Machine-learning estimates, not calculations

* o-HfO2 (Pca21), complex of O in place of one Hf atom and substitutional Y on the Hf sublattice: estimated HSE06 binding energy (positive if they attract) (Fermi level at the conduction band's bottom) -0.1 eV